Approximate values from a learned model for possibly hypothetical materials (not first-principles results).

Ba3MgB8O16 (No. 2) was studied in ML-DFT (r2SCAN), where its static dielectric constant ε0 equals 7.3.
Within ML-r2SCAN+rVV10, the 1T-TaS2/ML GaSe junction is found to have a work of separation without relaxation of 0.27 J/m^2.
Within ML-DFT (r2SCAN), amorphous Fe76P24 oxide (remark: a learned potential made the glass) is found to have a DC dielectric constant of 11.0.
Within ML-DFT (r2SCAN), CaSnF6 (calcium tin fluoride) (No. 12) is found to have an estimated VBM–CBM gap of 6.50 eV.
the Tm-Pt-Ag compound Tm3PtAg2 (No. 164) was studied in ML-DFT-PBEsol, where its bulk resistivity at room temperature equals 25.4 μΩ-cm.
amorphous Si95In5 oxide was studied in ML-r2SCAN+rVV10 (remark: a learned potential made the glass), where its formation energy E_f equals -2.90 eV/atom.
LaBiSnS5 (lanthanum bismuth tin sulfide) (No. 169) was studied in ML-r2SCAN+rVV10, where its formation energy per atom equals -1.06 eV/atom.
Within ML-DFT (r2SCAN), Sr3La10Mg12ZrIn3 (No. 107) is found to have a Drude plasma energy ħΩ_p of 1.79 eV.
Within ML-r2SCAN+rVV10 with HSE06 band edges, Se on Al's site in ZnAl2Se4 (I-4) (remark: further charges may be stable) is found to have a (+1/0) donor level above the valence band of 1.16 eV.
Within ML-r2SCAN+rVV10 with HSE06 band edges, Pb on Bi's site in Bi2Te2S (R-3m) (remark: further charges may be stable) is found to have a (+1/0) donor level above the valence band of 0.01 eV.
Tl2LuSc5Se10 (thallium lutetium scandium selenide) (No. 12) was studied in ML-DFT (r2SCAN), where its isotopically pure average lattice thermal conductivity at 300 K (r2SCAN, BTE) equals 0.76 W/m-K.
Cd4GaCuF12 (Cmcm) was studied in ML-PBEsol+U, where its static dielectric constant ε0 equals 9.2.